| compound | space group | system | functional | remark | result |
|---|---|---|---|---|---|
| La6Pd2O(102) slab | P21/c | - | ML-DFT (r2SCAN) | - | work function Φ 2.78 eV |
| β-Al0.5In0.25Ga1.25O3/β-AlGaO3 on β-Al0.75Ga1.25O3(−201) | - | - | an ML model of a dielectric-dependent hybrid+SOC | this method failed a lab check | CBO (β-AlGaO3 − β-Al0.5In0.25Ga1.25O3) 0.63 eV |
| Tl(0001)/1L-WSSe (S side down) | - | - | ML-r²SCAN+rVV10 with HSE06 band edges | this method failed a lab check | n-type Schottky barrier 0.21 eV |
| BaMg2Bi2 | P-3m1 | point defect Pm(Ba) | ML-hybrid DFT (HSE06) | further charges may be stable; 4f levels left out | trap level Et − Ev (+1/0) 1.11 eV |
| ordered Y2Te0.5S2.5 | C2/m | - | ML-DFT (r2SCAN) | - | bulk modulus B0 43.5 GPa |
| MgPd2Au3(001) slab | P-1 | - | ML-DFT (r2SCAN) | - | surface energy per unit area 1.14 J/m^2 |
| HfTa3Fe4P6S8 | P63/mcm | - | ML-DFT (r2SCAN) | - | intrinsic resistivity at 300 K 112 micro-ohm cm |
| Si(111) with a TiPt8 overlayer, with segregated Al | - | - | ML-r²SCAN with HSE06 band edges | this method failed a lab check | n-type Schottky barrier 0.72 eV |